Surrogate-model predictions

crystal & method & remark & work of separation [J/m²] \\
\hline
Cu3Sn(100) on top of HfS3(001) & ML-predicted r²SCAN+rVV10 & this method failed a lab check: work of separation & 0.46 \\
TiAl3(001) on top of Zr3O(10-11) & ML-predicted r²SCAN+rVV10 & - & 3.28 \\